{"formula": "orthorhombic ScAlN2(100) [wurtzite (11-20)]/cubic SnTe(110) heterojunction", "xc": "ML-r2SCAN+rVV10 with HSE06 band edges", "valence band discontinuity ΔEv (positive if higher in ScAlN2) [eV]": -2.1}
{"formula": "trigonal SnSe2(0001)/hexagonal BeO(10-10) heterojunction", "xc": "ML-r2SCAN+rVV10 with HSE06 band edges", "valence band discontinuity ΔEv (positive if higher in SnSe2) [eV]": 2.0}
{"formula": "hexagonal CuAlO2(10-10)/tetragonal Sr3SiO5(101) heterojunction", "xc": "ML-r2SCAN+rVV10 with HSE06 band edges", "valence band discontinuity ΔEv (positive if higher in CuAlO2) [eV]": 1.1}
{"formula": "cubic KMgF3(100)/trigonal Te(10-10) heterojunction", "xc": "ML-r2SCAN+rVV10 with HSE06 band edges", "valence band discontinuity ΔEv (positive if higher in KMgF3) [eV]": -4.5}